Estimated by a model fitted to DFT

According to ML-predicted r2SCAN+rVV10, R-3m TlErS2(0001) on F-43m ZnS(111)A has an interface separation energy of 0.3 J/m2.